# Predictions of a model fitted to DFT for materials that may not exist (not calculations)

| Formula | Space group | Theory | ε<sub>2</sub>^inter(0.75 eV) |
|---|---|---|---|
| Sr<sub>6</sub>CoAs<sub>4</sub> | P6<sub>3</sub>/mmc | ML-r2SCAN | 3.2 |
| Sr<sub>4</sub>PtIn<sub>3</sub> | P4/mmm | ML-r2SCAN | 31 |
| ordered MnHg<sub>0.5</sub>Cd<sub>0.5</sub> | Fm-3m | ML-r2SCAN | 33 |
| La<sub>6</sub>Al<sub>10</sub>Ni<sub>11</sub>Rh<sub>3</sub> | P1 | ML-r2SCAN | 55 |
| Rh<sub>3</sub>SiZn<sub>4</sub> | Pnma | ML-r2SCAN | 36 |
| LaMnCoC2 | I-4m2 | ML-r2SCAN | 34 |
| Cu<sub>2</sub>GaRh | P4/mmm | ML-r2SCAN | 35 |
| Ta<sub>3</sub>Nb<sub>2</sub>Au<sub>2</sub> | P-1 | ML-r2SCAN | 76 |
| YBiCoS<sub>5</sub> | Cmme | ML-r2SCAN+rVV10 | 7 |
| Hf<sub>3</sub>NbC<sub>2</sub>Ge<sub>2</sub> | P3m1 | ML-r2SCAN | 34 |
| CaRu<sub>2</sub>Ge<sub>2</sub> | P4/nmm | ML-r2SCAN | 47 |
| Zr2Co2Pd | P4/mbm | ML-r2SCAN | 51 |
| Ca<sub>4</sub>Ni<sub>3</sub>Ga | Pmm2 | ML-r2SCAN | 36 |
| Cu3NiS2 | P-4m2 | ML-r2SCAN | 16 |
| HoGaSi<sub>2</sub>Pt<sub>2</sub> | R-3 | ML-r2SCAN | 33 |
| Ti3NiIr2In3 | P-62m | ML-r2SCAN | 32 |
| Co3Ga | Pmmn | ML-r2SCAN | 49 |
| Ni3Pd2In8 | Cmmm | ML-r2SCAN | 37 |
| Y3NiIn11 | Fm-3m | ML-r2SCAN | 67 |
| Y4GeTe2O | P2/m | ML-r2SCAN+rVV10 | 11 |
| Ba2In3Sn2 | R3m | ML-r2SCAN | 36 |
| BaYbMgBi2 | Cmc21 | ML-r2SCAN+rVV10 | 6 |
| La<sub>2</sub>Bi<sub>12</sub>SbCl | P4/mmm | ML-r2SCAN+rVV10 | 70 |
| Ba<sub>3</sub>Ag<sub>4</sub>Al<sub>2</sub> | C2/m | ML-r2SCAN | 44 |
| Sc<sub>5</sub>Ti<sub>5</sub>Si<sub>3</sub>P<sub>3</sub>N | Pmm2 | ML-r2SCAN | 31 |
| Ta<sub>2</sub>RhO<sub>6</sub> | C2/m | ML-r2SCAN+rVV10 | 2.9 |
| La3Rh3Ga | Cmcm | ML-r2SCAN | 50 |
| GdPt<sub>4</sub>As<sub>2</sub> | P4<sub>2</sub>/mnm | ML-r2SCAN | 42 |
| Sc<sub>2</sub>Ni<sub>2</sub>B<sub>3</sub> | C2/m | ML-r2SCAN | 37 |
| MgRu<sub>2</sub>Zr | P4/mmm | ML-r2SCAN | 31 |
| SnBi<sub>3</sub>Te<sub>4</sub> | Amm2 | ML-r2SCAN+rVV10 | 26 |
| Mg<sub>3</sub>Ni<sub>2</sub>Zn<sub>4</sub> | C2/m | ML-r2SCAN | 50 |